1. AlGa₇P₈ (#216), substitutional praseodymium on the gallium site: an ML model of the study of a defect (r2SCAN, against HSE06's band edges) (remark: further charges may be stable) defect's formation energy in mid-gap, under the growth that favours it 2.80 eV
2. MoN₂ (#187), substitutional sulfur on the nitrogen site: an ML model of the study of a defect (r2SCAN, against HSE06's band edges) (remark: further charges may be stable) defect's formation energy in mid-gap, under the growth that favours it 3.49 eV
3. W₂InAgO₈ (#13), substitutional tin on the indium site, in the growth regime where the defect forms most readily: ML-r2SCAN with HSE06 band edges (remark: further charges may be stable) formation energy with Fermi level in mid gap 0.66 eV
4. Hg₃SnNa₆Ge₂Te₆S₆ (#107), mercury-site vacancy, in the growth regime where the defect forms most readily: ML-r2SCAN+rVV10 with HSE06 band edges (remark: further charges may be stable) formation energy with Fermi level in mid gap 0.92 eV
5. Ga₂MgS₄ (#70), substitutional manganese on the magnesium site, in the growth regime where the defect forms most readily: ML-r2SCAN with HSE06 band edges (remark: further charges may be stable) formation energy with Fermi level in mid gap -0.16 eV
6. Ca2MgSb2 (Cmc21), Li on Ca's site, in the growth that favours it most: ML-r2SCAN+rVV10 with HSE06 band edges (remark: further charges may be stable) formation energy with Fermi level in mid gap 0.44 eV
7. Sc₂Pd₃S₆ (#229), scandium-site vacancy, in the growth regime where the defect forms most readily: ML-r2SCAN with HSE06 band edges (remark: further charges may be stable) formation energy with Fermi level in mid gap 2.12 eV
8. Hg₂Ge₂AsP₃ (#5), interstitial hydrogen: an ML model of the study of a defect (r2SCAN, against HSE06's band edges) (remark: further charges may be stable) defect's formation energy in mid-gap, under the growth that favours it 1.01 eV
9. GeS₂ (#14), substitutional fluorine on the sulfur site, in the growth regime where the defect forms most readily: ML-r2SCAN+rVV10 with HSE06 band edges (remark: further charges may be stable) formation energy with Fermi level in mid gap 1.18 eV
10. SnIn₂ZnP₄ (#82), interstitial potassium: an ML model of the study of a defect (r2SCAN+rVV10, against HSE06's band edges) (remark: further charges may be stable) defect's formation energy in mid-gap, under the growth that favours it 3.01 eV
11. Ca4AlNbO8 (P21/c), Ca vacancy, in the growth that favours it most: ML-r2SCAN with HSE06 band edges (remark: further charges may be stable) formation energy with Fermi level in mid gap 1.07 eV
12. GaCd₂AgSe₄ (#121), interstitial hydrogen, in the growth regime where the defect forms most readily: ML-r2SCAN+rVV10 with HSE06 band edges (remark: further charges may be stable) formation energy with Fermi level in mid gap 1.34 eV
13. BiAlGeO5 (C2/c), O vacancy, in the growth that favours it most: ML-r2SCAN with HSE06 band edges (remark: further charges may be stable) formation energy with Fermi level in mid gap 1.50 eV
14. Ba4Sn3O10 (I4/mmm), interstitial Ni, in the growth that favours it most: ML-r2SCAN with HSE06 band edges (remark: further charges may be stable) formation energy with Fermi level in mid gap 1.14 eV
15. FeCu₃Se₃ (#62), copper-site vacancy, in the growth regime where the defect forms most readily: ML-r2SCAN with HSE06 band edges (remark: further charges may be stable) formation energy with Fermi level in mid gap -0.07 eV
16. MgAs₂ (#14), magnesium-site vacancy, in the growth regime where the defect forms most readily: ML-r2SCAN with HSE06 band edges (remark: further charges may be stable) formation energy with Fermi level in mid gap 1.82 eV
17. VNa₃Se₄ (#121), substitutional boron on the vanadium site, in the growth regime where the defect forms most readily: ML-r2SCAN+rVV10 with HSE06 band edges (remark: further charges may be stable) formation energy with Fermi level in mid gap 1.57 eV
18. Ag2CdSiS4 (Pc), P on S's site: an ML model of the study of a defect (r2SCAN, against HSE06's band edges) (remark: further charges may be stable) defect's formation energy in mid-gap, under the growth that favours it 1.18 eV
19. AlCs₃As₂ (#2), cesium interstitial, in the growth regime where the defect forms most readily: ML-r2SCAN+rVV10 with HSE06 band edges (remark: further charges may be stable) formation energy with Fermi level in mid gap 0.72 eV
20. Ag2CdSiSe3S (Cm), Li on Cd's site: an ML model of the study of a defect (r2SCAN+rVV10, against HSE06's band edges, with one trapped carrier's self-interaction removed) (remark: further charges may be stable) defect's formation energy in mid-gap, under the growth that favours it -0.08 eV
21. FeMgLi₆SrO₇ (#2), oxygen interstitial, in the growth regime where the defect forms most readily: ML-r2SCAN with HSE06 band edges (remark: further charges may be stable) formation energy with Fermi level in mid gap 1.92 eV
22. Hf₂MgO₅ (#63), substitutional antimony on the oxygen site, in the growth regime where the defect forms most readily: ML-r2SCAN with HSE06 band edges (remark: further charges may be stable) formation energy with Fermi level in mid gap 3.06 eV
23. Zn₂GeSiP₄ (#82), substitutional carbon on the phosphorus site, in the growth regime where the defect forms most readily: ML-r2SCAN with HSE06 band edges (remark: further charges may be stable) formation energy with Fermi level in mid gap 1.76 eV
24. Al₂Ca₃As₄ (#15), substitutional technetium on the aluminum site, in the growth regime where the defect forms most readily: ML-r2SCAN with HSE06 band edges (remark: further charges may be stable) formation energy with Fermi level in mid gap 1.36 eV